Estimates, from a fitted model

Thanks — so Ba3Ta0.25Nb0.75MoS8.5 has an ML-estimated bulk modulus B of 34.5 gigapascals, right?

Right, the ML-estimated bulk modulus of Si2.96Rh0.04N4 is 298 GPa.

The accepted ML-estimated bulk modulus of CaIF is 30.8 GPa.

Moreover, RuSi4 has an ML-estimated bulk modulus K of 163 GPa.

As for Cr2GeO4, its ML-estimated bulk modulus is 304 GPa.

Slide 4: InLuNi2 at a glance
ML-estimated bulk modulus: 90 GPa